Machine-learning estimates, not calculations

Within ML-r2SCAN+rVV10, monoclinic CaAl4O7(100) with a hexagonal Ti3AlC2(0001) overlayer (remark: this method failed a lab check: work of separation) is found to have a W_sep of 2.3 J/m^2.